crystal; space group; method; density [g/cm³]
AlB2Zr2; P-6m2; ML-PBEsol; 5.46
As4BeGa2Ge2; I41/amd; ML-r2SCAN+rVV10; 5.11
Ag3CIn4Sr2; P-4m2; ML-r²SCAN; 6.75
K2S6Tc3; C2/c; ML-r²SCAN; 3.93
GaLu13Ni6; R-3m; ML-r²SCAN; 10.3
Br6La3O4V; P63/m; ML-r2SCAN+rVV10; 5.27
Au6Cu2B; P-3m1; ML-r²SCAN; 15.8
CrNiW6; P-43m; ML-r²SCAN; 17.1
CaPa3ReSn6B4Pd3; P4/mmm; ML-r²SCAN; 9.7
N4NbTi5; C2/m; ML-r²SCAN; 5.64
BrCCl; P-1; ML-r2SCAN+rVV10; 3.00
Ir2NaPtTe6; P-31m; ML-r2SCAN+rVV10; 8.52